According to ML-r²SCAN, MgIn14Bi (Amm2) has a bulk elastic modulus of 40.1 GPa. According to ML-r²SCAN, FrAuAg (Pnma, no. 62) has a bulk elastic modulus of 23.8 GPa. At the ML-r²SCAN+rVV10 level, LaInS3 (Ama2, no. 40) (remark: without LO-TO splitting) shows an ω_max(Γ) of 347 cm⁻¹. According to ML-r²SCAN, the Rb2Bi4O11(100) surface (C2/m, no. 12) has an ionization energy of 5.69 eV. According to ML-r²SCAN, the Sc2In2N(02-21) surface (R-3m, no. 166) has a WF of 3.55 eV. At the ML-r²SCAN+rVV10 level, amorphous Bi-doped TeO2 (22 cation % Bi) (remark: a learned potential made the glass) shows a Young's modulus of elasticity of 42.3 GPa. According to ML-r²SCANh, Y8SnNb3O21 (C2, no. 5) has a predicted band gap Eg of 1.92 eV. According to ML-r²SCAN, Na3In2GaS6 (P2_1, no. 4) (remark: without LO-TO splitting) has an ω_max(Γ) of 365 cm⁻¹. At the ML-r²SCAN level, Zr12Au4C9Bi6 (P-3, no. 147) shows a ΔEf of -0.72 eV per atom. At the ML-r²SCAN level, Ba2LaSi2O2N2F5 (C2, no. 5) shows a conduction-band effective mass of 6.5 mₑ. At the ML-HSE level, CaPd2O2(SeO4) (P-1, no. 2) shows an electronic contribution to the dielectric constant of 4.85. At the ML-r²SCAN+rVV10 level, a film of hexagonal Dy(0001) on cubic Nb3Sn(111) (remark: this method failed a lab check) shows a W_sep of 3.09 J/m2.